# Predictions of a model fitted to DFT for known or invented materials (not first-principles results)

Calculations on NaErCl4 (P2/c) with ML-DFT-HSE06 (remark: 4f levels left out) yield a predicted Eg of 6.40 eV.
With ML-DFT-HSE06, we obtain for RbKBiF6 (C2/c, #15) a predicted Eg of 1.79 eV.
Calculations on YGaTe3 (Pnma, #62) with ML-DFT-HSE06 yield a predicted Eg of 1.12 eV.
With ML-G0W0 with spin-orbit coupling, we obtain for Ra2HfSnO6 (Fm-3m, #225) a predicted Eg of 5.86 eV.
Calculations on Li4Y3ScS8 (R-3m, #166) with ML-DFT-HSE06 yield a predicted Eg of 2.79 eV.
Calculations on CsCa2LaI8 (P-1, #2) with ML-DFT-HSE06 yield a predicted Eg of 3.96 eV.
Calculations on Y2Cr2AgO6 (Cc, #9) with an ML model of an optimally tuned hybrid with spin-orbit coupling yield a predicted Eg of 3.02 eV.
With ML-DFT-HSE06, we obtain for FeCrV2O8 (C2/m, #12) a predicted Eg of 2.98 eV.
With ML-DFT-HSE06, we obtain for Ba2Ni(ScO3)2 (R-3m) a predicted Eg of 4.64 eV.
With ML-DFT-HSE06, we obtain for ordered Hg0.4Cd0.6Se (R-3m, #166) a predicted Eg of 0.00 eV.
With ML-DFT-HSE06, we obtain for Y2TiPd3Ge4 (P3m1, #156) a predicted Eg of 0.00 eV.
Calculations on K2Ra3Mn2(P2O7)3 (P21, #4) with ML-DFT-HSE06 yield a predicted Eg of 5.23 eV.
With ML-DFT-HSE06, we obtain for LiMg2InF8 (Cmmm, #65) a predicted Eg of 7.52 eV.
Calculations on CsKPbO3 (C2/c, #15) with ML-DFT-HSE06 yield a predicted Eg of 2.81 eV.
Calculations on ordered SrCaScAl0.5Ga0.5Se5 (Cmc21, #36) with ML-DFT-HSE06 yield a predicted Eg of 2.28 eV.
Calculations on K4Cd2Si62SnPb3 (R-3, #148) with ML-DFT-HSE06 yield a predicted Eg of 0.62 eV.